Neural-network predictions (not first-principles results):

When the (10-1) face of Th2Te3O11 [P2_1/c] is calculated with ML-r2SCAN meta-GGA, the IP is 6.4 eV.
We ran ML-r2SCAN meta-GGA on the (01-12) face of CaMg2GeTe3Se [R-3m] and found that its IP is 4.9 eV.
When the (130) face of SrNbVO6 [C2/c] is calculated with ML-r2SCAN meta-GGA, the IP is 7.0 eV.
When the (110) face of BeS (beryllium sulfide) [F-43m] is calculated with ML-r2SCAN meta-GGA, the IP is 6.7 eV.
We ran ML-r2SCAN meta-GGA on the (010) surface of Li2W2O7 [Cmc21] and found that its IP is 7.3 eV.
When the (130) face of AuInSnS3 [Cmcm] is calculated with ML-r2SCAN+rVV10, the IP is 5.4 eV.
We ran ML-r2SCAN meta-GGA on the (110) face of CeThS4 [I4_1/amd] and found that its IP is 6.2 eV.
We ran ML-r2SCAN meta-GGA on the (001) face of C17H10N2O4 [P-1] and found that its IP is 5.6 eV.
When the (0001) surface of Cs2Ca(SO4)2 [R-3m] is calculated with ML-r2SCAN meta-GGA, the IP is 4.9 eV.
We ran ML-r2SCAN+D4 on the (11-20) face of Ba4Y3F17 [R-3] and found that its IP is 8.0 eV.
We ran ML-r2SCAN meta-GGA on the (100) face of TlSbSe2 [Fd-3m] and found that its IP is 4.5 eV.
When the (10-11) face of Ca5GeP2 [R-3] is calculated with ML-r2SCAN+rVV10, the IP is 3.0 eV.
We ran ML-r2SCAN meta-GGA on the (11-1) surface of Li3WN3 [C2/m] and found that its IP is 4.4 eV.
We ran ML-r2SCAN meta-GGA on the (001) face of BaCu2US4 [C2/m] and found that its IP is 2.1 eV.
When the (110) face of cubic pyrochlore cadmium pyroniobate is calculated with ML-r2SCAN+rVV10, the IP is 6.2 eV.
When the (0001) face of Bi6As4Se15 [P-3] is calculated with ML-r2SCAN+rVV10, the IP is 5.8 eV.